According to ML-DFT (r2SCAN), Ce4C2Cl5 in Immm has an energetic preference for ferromagnetism over the lowest-lying alternative ordering of -5 meV per magnetic atom.
At the ML-r2SCAN+U level, Mn4V2O9 in No. 165 shows an energetic preference for ferromagnetism over the lowest-lying alternative ordering of -41 meV per magnetic atom.
At the ML-hybrid DFT (HSE06) level, Zn2V3O8 in No. 186 shows an energetic preference for ferromagnetism over the lowest-lying alternative ordering of 1 meV per magnetic atom.
According to ML-r2SCAN+U, LaNi2O4 in No. 15 has an energetic preference for ferromagnetism over the lowest-lying alternative ordering of -6 meV per magnetic atom.